Values estimated by a neural network for possibly hypothetical materials (not calculations)

When Cl2Cs3ORb [Immm] is calculated with ML-r²SCAN+rVV10, the predicted VBM–CBM gap is 1.20 eV.

When a MoSi2(001) (I4/mmm)/TiNb3O6(10-11) (R-3) stack is calculated with ML-r²SCAN+rVV10 with HSE06 band edges (remark: this method failed a lab check), the n-type Schottky barrier height is 0.52 eV.

When Th2MnN [P63/mmc] is calculated with ML-LDA, the bulk modulus B0 is 116 GPa.

When La2NaNbO6(11-2) [P21/c] is calculated with ML-r2SCAN, the γ_surf is 0.94 J m-2.

We ran ML-r2SCAN on BaPr2PdO5 [P4/mbm] and found that its electron effective mass m* is 4.0 mₑ.

When BaO4W [I41/a] is calculated with ML-r2SCAN, the electron effective mass m* is 2.61 mₑ.

We ran ML-r2SCAN on AgCrIr2 [P63/mmc] and found that its shear modulus is 89 GPa.

When amorphous SiO2/HfO2 with an oxide layer of 50% Tm and 50% Lu, at 10.9×10¹⁴ cations/cm² is calculated with ML-r2SCAN (remark: a learned potential made the glass; this method failed a lab check; the HfO2 is largely crystalline), the threshold voltage shift ΔVth is -0.241 V.

We ran ML-HSE06 on Cd on Ag's site in CaAgSF [R-3m] (remark: further charges may be stable) and found that its E(-1/0) - E_VBM is 2.46 eV.

We ran ML-r²SCAN+rVV10 with HSE06 band edges on a Sc self-interstitial (Sc_{i}) in In7N8Sc [P3m1] (remark: further charges may be stable) and found that its E(0/+1) - E_VBM is 1.14 eV.

We ran an ML model of a dielectric-dependent hybrid + SOC on a BaHf0.75Ti0.25O3/Sr0.5Pb0.5SnO3 heterostructure (substrate: KNbO3(001)) (remark: this method failed a lab check) and found that its ΔEv (BaHf0.75Ti0.25O3 relative to Sr0.5Pb0.5SnO3) is -0.69 eV.

We ran ML-r²SCAN+rVV10 on RuB2(110) with a Tl(0001) overlayer (remark: this method failed a lab check) and found that its W_sep is 1.60 J m-2.